Values estimated by a neural network for real and hypothetical materials (not first-principles results):

When the (010) surface of Ti4PC2 in Cmcm is calculated with ML-r2SCAN, the specific surface energy is 2.3 J m⁻².

We ran ML-r2SCAN on a dilute Sr solute in Ir in Fm-3m and found that its solution enthalpy referenced to the pure solute element is 3.5 eV.

We ran ML-r2SCAN on a stack with a mixed oxide of strontium (50%) and tantalum (50%) between amorphous SiO₂ and amorphous HfO₂ (remark: a learned potential made the glass; this method failed a lab check; the HfO2 is largely crystalline) and found that its threshold voltage shift is -0.64 V.

When LiCd2GaSe4 in I-4 is calculated with ML-HSE06, the estimated energy gap is 2.2 eV.

When Ti₈FeCo₇Bi₈O₄₈ in P2₁/c is calculated with ML-r2SCAN+U, the bulk elastic modulus is 183 GPa.

When one strontium and one chromium atom with their lattice sites swapped in strontium chromite (SrCrO₃) in Pnma (charge: 0) is calculated with ML-r2SCAN+U, the energy cost of swapping two nearby atoms is 4.8 eV.

When I4/m Hf5Te4(100) on R-3m B6As(10-11) is calculated with ML-r2SCAN+rVV10 with HSE06 band edges (remark: this method failed a lab check), the n-type Schottky barrier height is 1.3 eV.

When melt-quenched amorphous hafnium zirconium lanthanum oxynitride (Zr/(Hf+Zr+La) = 0.24, La/(Hf+Zr+La) = 0.09, N/(N+O) = 0.43) is calculated with ML-r2SCAN (remark: a learned potential made the glass), the DC dielectric constant is 26.

When P6₃/mmc Ru(0001) on Fm3̄m SrS(100), fit 2 is calculated with ML-r2SCAN+rVV10 with HSE06 band edges (remark: this method failed a lab check), the n-type Schottky barrier height is 0.7 eV.

When the BaMg₂(101̄4) surface in R3̄m is calculated with ML-r2SCAN, the specific surface energy is 0.5 J m⁻².

When BeHf on amorphous HfSiO4 is calculated with ML-r2SCAN (remark: a learned potential made the glass; this method failed a lab check), the EWF is 3.9 eV.

When Si(110) with a VRh overlayer, with Se segregated at the interface is calculated with ML-r2SCAN, the interfacial energy is -0.5 J m⁻².

When a dilute Al solute in Zr in P63/mmc is calculated with ML-r2SCAN, the solution enthalpy referenced to the pure solute element is -0.8 eV.

When a-As-Se-Te (26 at.% Se and 9 at.% Te, balance As) is calculated with ML-HSE06 (remark: a learned potential made the glass), the estimated gap without tail states is 1.8 eV.

When BNi₂Al₅ in I4/mmm is calculated with ML-r2SCAN, the estimated energy gap is 0.0 eV.

We ran an ML model of a dielectric-dependent hybrid + SOC on the junction between Bi₀.₅Y₀.₅ScO₃ and BaGe₀.₅Zr₀.₅O₃ on a (001) SrZr₀.₇₅Sn₀.₂₅O₃ substrate (remark: this method failed a lab check) and found that its conduction band discontinuity ΔE_c (positive if higher in BaZr₀.₅Ge₀.₅O₃) is 0.8 eV.

We ran ML-r2SCAN+rVV10 on a-C:H (17 at.% H, 2.219 g/cm3) (remark: a learned potential made the glass) and found that its Young's modulus is 257 GPa.

We ran ML-r2SCAN+rVV10 on amorphous Si10Se59S31 (remark: a learned potential made the glass) and found that its mass density is 3.3 g/cc.

We ran ML-r2SCAN on the CrRh₆Ir(001) surface in P4/mmm and found that its specific surface energy is 2.6 J m⁻².

We ran ML-r2SCAN+rVV10 on the V(110)–molybdenum disilicide-type WSi₂(110) interface (remark: this method failed a lab check) and found that its work of separation (WoS) is 5.1 J m⁻².

We ran ML-r2SCAN on CsNbTeO₆ in P3̄1c and found that its shear modulus is 23 GPa.

We ran ML-r2SCAN with HSE06 band edges on 3C-SiC(001) with a TaRh₃ overlayer (remark: this method failed a lab check) and found that its n-type Schottky barrier height is 0.7 eV.

We ran ML-r2SCAN with hybrid band edges on the Al₀.₈Ba₀.₂O₁.₄/GaN interface (remark: a learned potential made the glass; this method failed a lab check) and found that its electron injection barrier is 2.4 eV.

When Fe-Ti-Co-Ni metallic glass (17 at.% Ti, 10 at.% Co and 9 at.% Ni, balance Fe) is calculated with ML-r2SCAN (remark: a learned potential made the glass; the modulus is about 15% above a fully relaxed glass's), the Young's modulus is 138 GPa.